# Predictions of a model fitted to DFT for materials that may not exist (not calculations)

Calculations on K diffusion via vacancies in KUO$_2$(NO$_3$)$_3$ (C2/c, #15) (ion charge: 1, path: the easiest) with ML-r2SCAN on a learned potential's paths yield a migration barrier E$_m$ of 1.23 eV.

With ML-HSE06, we obtain for the (101) surface of Rb$_2$Zn$_3$S$_4$ (Ibam, #72) (from the bulk band edges) an ionization potential (IP) of 5.76 eV.

Calculations on Li on Ca's site in Ca5Se4S (Immm) with ML-r2SCAN+rVV10 with HSE06 band edges (remark: further charges may be stable) yield a (0/-) defect level above the top of the valence band of 0.30 eV.

Calculations on amorphous Ge46In11Se43 with ML-r2SCAN with HSE06's shift (remark: a learned potential made the glass; this method failed a lab check) yield a predicted Tauc optical gap of 0.53 eV.

With ML-PBEsol, we obtain for the (001) surface of Sc$_2$Pd (Pnma, #62) an E$_{surf}$ of 1.47 J m-2.

Calculations on S at infinite dilution in Zr (zirconium) (P6$_3$/mmc, #194) with ML-r²SCAN yield a solution enthalpy referenced to the pure solute element of -1.31 eV.

With ML-r²SCAN, we obtain for ordered In$_{0.5}$GaAl$_{0.5}$O$_3$ (C2, #5) a predicted band gap of 2.87 eV.

With ML-r2SCAN+rVV10 with HSE06 band edges, we obtain for a ZrSiS contact to ML SnO (remark: this method failed a lab check) an n-type barrier height of 2.55 eV.